These calculated values have been blurred a little, so none is exact

With approximate HSE06, we obtain for the Mg_Al–V_Al complex carrying total charge -4 in Al2O3 (space group R-3c) (corundum) (remark: 1 of the search's elastic bands or relaxations gave no result, which could hide a lower path; The guest and the vacancy have formal charges of one sign, so they may repel, and be kept together only by the definition) a migration barrier (within the (0 0 1) plane) of 2.51 eV.